Rough figures, taken from calculations and perturbed at random.

For a system consisting of a-Ti0.50Si0.50/Si contact sample 6 with interstitial S in the film (site 3, neighbors: 1 Ti, 4 Si), the approximate HSE06 + spin-orbit coupling shift of the electron barrier is about 0.01 eV.
The shift of the electron barrier obtained with approximate HSE06 + spin-orbit coupling for the gallium impurity occupying silicon site 1 in plane 4, surrounded by 4 Si, at an amorphous Ti0.50Si0.50 contact on silicon (sample 6) is 0.86 eV.
Note on the boron impurity occupying silicon site 1 in plane 3, surrounded by 4 Si, at an amorphous Zr0.50Si0.50 contact on silicon (sample 1): shift of the electron barrier with approximate r2SCAN (VASP, relaxed) is about 0.43 eV.
Property: shift of the electron barrier; system: substitutional In on Ge site 3 of plane 4, with 2 Ge and 2 Si nearest neighbors, in sample 10 of an amorphous Ti0.50(Si,Ge)0.50 contact to Si0.5Ge0.5; approximate HSE06 + spin-orbit coupling value: about 0.56 eV.
Note on C for Si in plane 2 (site 1, with 2 Ge and 2 Si as neighbours) at a contact of amorphous Ti0.50(Si,Ge)0.50 on Si0.5Ge0.5, sample 17: shift of the electron barrier with approximate HSE06 + spin-orbit coupling is about 0.0 eV.
